Machine-learning estimates, not calculations

{"compound": "o-hafnium(IV) oxide", "space_group": "#29", "system": "B–N complex (B_Hf–N_O)", "method": "surrogate HSE06 hybrid DFT", "binding energy Eb (positive means attraction) for neutral defects [eV]": 2.21}
{"compound": "wurtzite GaN", "space_group": "P63mc", "system": "C on N's site next to interstitial F", "method": "ML-estimated HSE06 hybrid DFT", "binding energy Eb (positive means attraction) for C_N^{•} + F_i^{•} -> (C_N-F_i)^{••} [eV]": 2.68}
{"compound": "C", "space_group": "Fd-3m", "system": "Pd on C's site next to interstitial Fe", "method": "estimated HSE06 hybrid DFT", "binding energy Eb (positive means attraction) for Pd_C′ + Fe_i^{•} -> (Pd_C-Fe_i)^{×} [eV]": 3.71}
{"compound": "α-aluminum(III) oxide", "space_group": "#167", "system": "Sn–Sn complex (Sn_Al–Sn_Al)", "method": "estimated HSE06 hybrid DFT", "binding energy Eb (positive means attraction) for Sn_Al′ + Sn_Al′ -> (Sn_Al-Sn_Al)′′ [eV]": 0.12}
{"compound": "4H-carborundum", "system": "Se–C complex (Se_C–C_i)", "method": "estimated HSE06 hybrid DFT", "binding energy Eb (positive means attraction) for Fermi level at the valence band maximum [eV]": -2.39}
{"compound": "AlN (aluminium nitride)", "system": "Cl–Zr complex (Cl_N–Zr_Al)", "method": "ML-HSE06 hybrid DFT", "binding energy Eb (positive means attraction) for Cl_N^{••} + Zr_Al^{•} -> (Cl_N-Zr_Al)^{•••} [eV]": -1.13}